Learned estimates of DFT results:

Within ML-r²SCAN+rVV10 with HSE06 band edges, a film of Al (111) on La-terminated La$_2$SiO$_5$ (010) (X1 oxyorthosilicate structure) is found to have a barrier height Φ$_{Bn}$ of 1.7 eV.
Within ML-DFT (r2SCAN), a (0001)-oriented surface of Mn1 Mo1 Ni2 P4 (space group P$\bar{6}$m2) is found to have an E$_{surf}$ of 1.6 J m⁻².
amorphous Zr83Ta17 oxide was studied in ML-r²SCAN+rVV10 (remark: a learned potential made the glass), where its elastic modulus (E) equals 133 GPa.
The (120) surface of Cu2MgSiS4 (space group Pmn21) (from the bulk band edges) was studied in ML-DFT (r2SCAN), where its valence band maximum below the vacuum level equals 5.1 eV.
Within ML-DFT (PBEsol), Au2 K1 Rb1 Te2 (space group P$\bar{3}$m1) is found to have a bulk elastic modulus of 31 GPa.
A neutral S vacancy defect (VS) in Hf1 Mn1 Na2 S4 (space group P2/m) (S-rich limit) was studied in ML-hybrid DFT (HSE06), where its formation energy E$_f$ equals 3.9 eV.
Within an ML model of a dielectric-dependent hybrid + spin-orbit coupling, the β-(Al$_{0.25}$Ga$_{0.75}$)$_2$O$_3$–β-Al$_{0.75}$In$_{0.5}$Ga$_{0.75}$O$_3$ heterointerface grown on β-AlIn$_{0.25}$Ga$_{0.75}$O$_3$(001) (remark: this method failed a lab check) is found to have a valence band lineup (β-Al$_{0.5}$Ga$_{1.5}$O$_3$ measured from β-Al$_{0.75}$In$_{0.5}$Ga$_{0.75}$O$_3$) of -0.1 eV.
A (001)-oriented surface of B4 Nb3 (space group Immm) was studied in ML-DFT (r2SCAN), where its E$_{surf}$ equals 3.3 J m⁻².
Within ML-r²SCAN+rVV10, Ni1 Sn1 Te3 (space group Cm) is found to have a bulk elastic modulus of 33 GPa.
Within ML-DFT (r2SCAN), a (130)-oriented surface of Ni1 O1 Zr3 (space group Cmcm) is found to have a workfunction of 3.6 eV.
Within ML-DD-RSH-CAM, N on O's site in Cs5BiMo4O16 (space group C2/c) (remark: further charges may be stable) is found to have a (0/−) charge transition level above the VBM of 3.1 eV.
amorphous As$_{12}$S$_{57}$Sb$_{31}$ was studied in ML-r²SCAN+rVV10 (remark: a learned potential made the glass), where its elastic modulus (E) equals 19 GPa.